Surrogate-model predictions

Within surrogate r²SCAN+rVV10, ZrSi (010) [Cmcm] on PtIn2 (111) [Fm-3m] is found to have a work of separation of 1.75 J/m².
Within surrogate r²SCAN+rVV10, P213 PdGa(100) on F-43m BN(100) (remark: this method failed a lab check: work of separation) is found to have a work of separation of 2.38 J/m².
Pm-3n V3Si(100) on I4/mcm Co2B(101) was studied in surrogate r²SCAN+rVV10, where its work of separation equals 4.65 J/m².
Within surrogate r²SCAN+rVV10, Ba3SnO (110) [Pm-3m] on InPO4 (001) [Cmcm] (remark: this method failed a lab check: work of separation) is found to have a work of separation of 2.5 J/m².
Within surrogate r²SCAN+rVV10, C2/m TaSb2(10-1) on Cmc21 Al4CO4(010) (remark: this method failed a lab check: work of separation) is found to have a work of separation of 0.77 J/m².
Within surrogate r²SCAN+rVV10, V8N (100) [P4_2/mnm] on GaSb (100) [F-43m] (remark: this method failed a lab check: work of separation) is found to have a work of separation of 3.13 J/m².
TiTc (110) [Pm-3m] on InAs (110) [F-43m] was studied in surrogate r²SCAN+rVV10 (remark: this method failed a lab check: work of separation), where its work of separation equals 2.61 J/m².
Ga2O3 (01-12) [R-3c] on Fe2O3 (01-12) [R-3c] was studied in surrogate r²SCAN+rVV10, where its work of separation equals 3.18 J/m².
SnWO4 (010) [Pnna] on CuInS2 (103) [I-42d] was studied in surrogate r²SCAN+rVV10, where its work of separation equals 0.41 J/m².
Within surrogate r²SCAN+rVV10, Pd2Si (11-21) [P-62m] on HgIn (11-20) [R-3m] is found to have a work of separation of 1.77 J/m².
Within surrogate r²SCAN+rVV10, La (111)/LaOCl (001) (matlockite structure) (remark: this method failed a lab check: a work of adhesion's change between two substrates) is found to have a work of separation of 0.63 J/m².
Pb (110) [Fm-3m] on Ta2Te3 (20-1) [C2/m] was studied in surrogate r²SCAN+rVV10, where its work of separation equals 0.57 J/m².